{"formula": "Zn0.9375Cd0.0625S0.1875Se0.8125/GaAs0.8125Sb0.1875 on Al0.75Ga0.25As(001)", "xc": "ML-HSE06 with spin–orbit coupling", "remark": "this method failed a lab check", "electron barrier from Zn₀.₉₃₇₅Cd₀.₀₆₂₅S₀.₁₈₇₅Se₀.₈₁₂₅ into GaAs₀.₈₁₂₅Sb₀.₁₈₇₅ [eV]": -0.06}
{"formula": "In0.25Ga0.75As/In0.625Ga0.375P on GaAs(001)", "xc": "ML-HSE06 with spin–orbit coupling", "remark": "this method failed a lab check", "electron barrier from In₀.₂₅Ga₀.₇₅As into In₀.₆₂₅Ga₀.₃₇₅P [eV]": 0.28}
{"formula": "Ga₀.₃₇₅In₀.₆₂₅As/Al₀.₆₈₇₅In₀.₃₁₂₅P heterojunction, coherently strained to (001)-oriented GaP", "xc": "ML-HSE06 with spin–orbit coupling", "remark": "this method failed a lab check", "electron barrier from In₀.₆₂₅Ga₀.₃₇₅As into In₀.₃₁₂₅Al₀.₆₈₇₅P [eV]": 0.27}
{"formula": "GaP₀.₃₁₂₅As₀.₆₈₇₅/InP heterojunction, coherently strained to (001)-oriented Al₀.₄₃₇₅Ga₀.₅₆₂₅As", "xc": "ML-HSE06 with spin–orbit coupling", "remark": "this method failed a lab check", "electron barrier from GaAs₀.₆₈₇₅P₀.₃₁₂₅ into InP [eV]": -0.31}
{"formula": "Ga₀.₇₅In₀.₂₅As/Al₀.₀₆₂₅Ga₀.₉₃₇₅As₀.₁₈₇₅Sb₀.₈₁₂₅ heterojunction, coherently strained to (110)-oriented GaAs", "xc": "ML-HSE06 with spin–orbit coupling", "remark": "this method failed a lab check", "electron barrier from In₀.₂₅Ga₀.₇₅As into Al₀.₀₆₂₅Ga₀.₉₃₇₅As₀.₁₈₇₅Sb₀.₈₁₂₅ [eV]": 0.21}
{"formula": "Ga₀.₁₂₅In₀.₈₇₅As/In₀.₆₈₇₅Al₀.₃₁₂₅As₀.₇₅Sb₀.₂₅ heterojunction, coherently strained to (001)-oriented InP", "xc": "ML-HSE06 with spin–orbit coupling", "remark": "this method failed a lab check", "electron barrier from In₀.₈₇₅Ga₀.₁₂₅As into In₀.₆₈₇₅Al₀.₃₁₂₅As₀.₇₅Sb₀.₂₅ [eV]": 0.49}
{"formula": "Zn0.5Cd0.5Se/In0.4375Al0.5625As on InP(001)", "xc": "ML-HSE06 with spin–orbit coupling", "remark": "this method failed a lab check", "electron barrier from Zn₀.₅Cd₀.₅Se into In₀.₄₃₇₅Al₀.₅₆₂₅As [eV]": 0.41}
{"formula": "In₀.₁₈₇₅Al₀.₁₂₅Ga₀.₆₈₇₅As₀.₄₃₇₅P₀.₅₆₂₅/AlP heterojunction, coherently strained to (110)-oriented Ge", "xc": "ML-HSE06 with spin–orbit coupling", "remark": "this method failed a lab check", "electron barrier from In₀.₁₈₇₅Al₀.₁₂₅Ga₀.₆₈₇₅As₀.₄₃₇₅P₀.₅₆₂₅ into AlP [eV]": -0.39}
{"formula": "InSb₀.₀₆₂₅As₀.₉₃₇₅/Mg₀.₆₂₅Cd₀.₃₇₅Se heterojunction, coherently strained to (001)-oriented In₀.₂₅Al₀.₇₅As", "xc": "ML-HSE06 with spin–orbit coupling", "remark": "this method failed a lab check", "electron barrier from InAs₀.₉₃₇₅Sb₀.₀₆₂₅ into Cd₀.₃₇₅Mg₀.₆₂₅Se [eV]": 0.73}
{"formula": "Zn₀.₈₇₅Cd₀.₁₂₅O/Ga₀.₅₆₂₅Al₀.₄₃₇₅N heterojunction, coherently strained to (0001)-oriented GaN", "xc": "ML-HSE06 with spin–orbit coupling", "remark": "this method failed a lab check", "electron barrier from Cd₀.₁₂₅Zn₀.₈₇₅O into Al₀.₄₃₇₅Ga₀.₅₆₂₅N [eV]": 1.20}
{"formula": "ZnTe₀.₄₃₇₅S₀.₅₆₂₅/ZnTe₀.₀₆₂₅Se₀.₉₃₇₅ heterojunction, coherently strained to (110)-oriented GaAs", "xc": "ML-HSE06 with spin–orbit coupling", "remark": "this method failed a lab check", "electron barrier from ZnS₀.₅₆₂₅Te₀.₄₃₇₅ into ZnSe₀.₉₃₇₅Te₀.₀₆₂₅ [eV]": -0.27}
{"formula": "Si0.40625Ge0.59375/Ge on Si(001)", "xc": "ML-HSE06 with spin–orbit coupling", "remark": "this method failed a lab check", "electron barrier from Si₀.₄₀₆₂₅Ge₀.₅₉₃₇₅ into Ge [eV]": 0.18}
{"formula": "Ga₀.₁₂₅Al₀.₈₇₅Sb/In₀.₃₇₅Al₀.₆₂₅As₀.₄₃₇₅Sb₀.₅₆₂₅ heterojunction, coherently strained to (001)-oriented GaSb", "xc": "ML-HSE06 with spin–orbit coupling", "remark": "this method failed a lab check", "electron barrier from Al₀.₈₇₅Ga₀.₁₂₅Sb into In₀.₃₇₅Al₀.₆₂₅As₀.₄₃₇₅Sb₀.₅₆₂₅ [eV]": -0.34}
{"formula": "ZnO/Mg0.1875Cd0.125Zn0.6875O on In0.25Ga0.75N(10−10)", "xc": "ML-HSE06 with spin–orbit coupling", "remark": "this method failed a lab check", "electron barrier from ZnO into Mg₀.₁₈₇₅Cd₀.₁₂₅Zn₀.₆₈₇₅O [eV]": -0.03}
{"formula": "GaAs0.0625Sb0.9375/In0.125Al0.875As0.5Sb0.5 on AlSb(110)", "xc": "ML-HSE06 with spin–orbit coupling", "remark": "this method failed a lab check", "electron barrier from GaAs₀.₀₆₂₅Sb₀.₉₃₇₅ into In₀.₁₂₅Al₀.₈₇₅As₀.₅Sb₀.₅ [eV]": 0.39}
{"formula": "GaSb₀.₁₂₅As₀.₈₇₅/Al₀.₈₇₅In₀.₁₂₅P heterojunction, coherently strained to (001)-oriented AlAs₀.₁₂₅Sb₀.₈₇₅", "xc": "ML-HSE06 with spin–orbit coupling", "remark": "this method failed a lab check", "electron barrier from GaAs₀.₈₇₅Sb₀.₁₂₅ into In₀.₁₂₅Al₀.₈₇₅P [eV]": 0.36}
{"formula": "Zn0.1875Mg0.8125Se0.375Te0.625/Al0.0625Ga0.9375Sb on InAs(001)", "xc": "ML-HSE06 with spin–orbit coupling", "remark": "this method failed a lab check", "electron barrier from Zn₀.₁₈₇₅Mg₀.₈₁₂₅Se₀.₃₇₅Te₀.₆₂₅ into Al₀.₀₆₂₅Ga₀.₉₃₇₅Sb [eV]": -0.40}
{"formula": "Ga₀.₄₃₇₅In₀.₅₆₂₅As/In₀.₂₅Ga₀.₇₅As₀.₃₇₅Sb₀.₆₂₅ heterojunction, coherently strained to (110)-oriented AlSb", "xc": "ML-HSE06 with spin–orbit coupling", "remark": "this method failed a lab check", "electron barrier from In₀.₅₆₂₅Ga₀.₄₃₇₅As into In₀.₂₅Ga₀.₇₅As₀.₃₇₅Sb₀.₆₂₅ [eV]": 0.48}
{"formula": "In0.875Ga0.125As/In0.625Al0.375As on InP(001)", "xc": "ML-HSE06 with spin–orbit coupling", "remark": "this method failed a lab check", "electron barrier from In₀.₈₇₅Ga₀.₁₂₅As into In₀.₆₂₅Al₀.₃₇₅As [eV]": 0.51}
{"formula": "Ge₀.₂₁₈₇₅Si₀.₇₈₁₂₅/Si heterojunction, coherently strained to (001)-oriented Si₀.₅Ge₀.₅", "xc": "ML-HSE06 with spin–orbit coupling", "remark": "this method failed a lab check", "electron barrier from Si₀.₇₈₁₂₅Ge₀.₂₁₈₇₅ into Si [eV]": -0.18}
{"formula": "Al₀.₈₁₂₅In₀.₁₈₇₅N/Al₀.₇₅In₀.₂₅N heterojunction, coherently strained to (101̄0)-oriented Al₀.₄₃₇₅Ga₀.₅₆₂₅N", "xc": "ML-HSE06 with spin–orbit coupling", "remark": "this method failed a lab check", "electron barrier from In₀.₁₈₇₅Al₀.₈₁₂₅N into In₀.₂₅Al₀.₇₅N [eV]": -0.23}
{"formula": "Ge₀.₈₇₅Si₀.₁₂₅/Hg₀.₄₃₇₅Zn₀.₄₃₇₅Cd₀.₁₂₅S heterojunction, coherently strained to (110)-oriented GaAs", "xc": "ML-HSE06 with spin–orbit coupling", "remark": "this method failed a lab check", "electron barrier from Si₀.₁₂₅Ge₀.₈₇₅ into Hg₀.₄₃₇₅Zn₀.₄₃₇₅Cd₀.₁₂₅S [eV]": -0.64}
{"formula": "ZnTe/AlSb₀.₅₆₂₅As₀.₄₃₇₅ heterojunction, coherently strained to (001)-oriented In₀.₃₇₅Al₀.₆₂₅As", "xc": "ML-HSE06 with spin–orbit coupling", "remark": "this method failed a lab check", "electron barrier from ZnTe into AlAs₀.₄₃₇₅Sb₀.₅₆₂₅ [eV]": -0.46}
{"formula": "Hg₀.₃₇₅Zn₀.₆₂₅S₀.₂₅Te₀.₇₅/GaP₀.₁₈₇₅As₀.₈₁₂₅ heterojunction, coherently strained to (001)-oriented GaP", "xc": "ML-HSE06 with spin–orbit coupling", "remark": "this method failed a lab check", "electron barrier from Hg₀.₃₇₅Zn₀.₆₂₅S₀.₂₅Te₀.₇₅ into GaAs₀.₈₁₂₅P₀.₁₈₇₅ [eV]": 0.59}